Formula; Symmetry; System; Theory; Remark; Result
Au4Pd2Mg3Y3; No. 123; -; ML-r2SCAN meta-GGA; -; B_0 92 GPa
Nb2TaRbO5F6; No. 15; (001) surface plane; ML-r2SCAN meta-GGA; -; ionization potential (IP) 7.46 eV
amorphous GeSbTe (atomic ratio Ge:Sb:Te = 31:16:53); -; -; ML-r2SCAN meta-GGA; a learned potential made the glass; ε_s 39.2
AlN (10-10)–AgZn interface; -; -; ML-r2SCAN with HSE06 band edges; this method failed a lab check; Schottky barrier Φ_n 2.88 eV
lithium aluminum selenide; No. 4; (12-2) surface plane; ML-r2SCAN+rVV10; -; surface energy 0.56 J m-2
WFeTi glass (atomic ratio W:Fe:Ti = 59:38:3); -; -; ML-r2SCAN meta-GGA; "a learned potential made the glass; the modulus is about 15% above a fully relaxed glass's"; E 189 GPa
GaAg2Cs3S4; No. 14; temperature: 300; ML-r2SCAN+rVV10; -; lattice contribution to the thermal conductivity at 300 K (directional average, single isotope per element, r2SCAN + BTE) 0.320 W/m·K
CoAc2N3; No. 8; -; ML-r2SCAN meta-GGA; -; intraband plasma frequency 1.29 eV
largely disordered Ta3Sr electrode on amorphous HfSiO4, with 2 interfacial O atoms per nm²; -; -; ML-r2SCAN meta-GGA; "a learned potential made the glass; this method failed a lab check"; effective work function (EWF) 3.70 eV
Sn2CuZn2F14; No. 15; -; ML-HSE06 hybrid DFT; -; predicted VBM–CBM gap 4.65 eV
MoCs2Se4; No. 62; (101) surface plane, from the bulk band edges; ML-r2SCAN+rVV10; -; ionization potential (IP) 5.11 eV
I4/mcm CuAl2(110) on P63/mmc MgMoN2(0001), fit 3; -; -; ML-r2SCAN+rVV10 with HSE06 band edges; this method failed a lab check; Schottky barrier Φ_n 1.39 eV